Estimated by a model fitted to DFT

ML-estimated HSE06 gives Nb replacing a Ga atom paired with P substituting for Ga in monoclinic Ga2O3 (remark: shallow levels aren't counted) a E_C − ε(+2/+1) of 0.67 eV.